Machine-learning estimates, not calculations

[ML-HSE06] wurtzite AlN, Y at a site normally held by Al in the first coordination shell of the Mn-on-Al substitution (remark: shallow levels aren't counted): ε(0/-1) measured down from the conduction band edge = 3.16 eV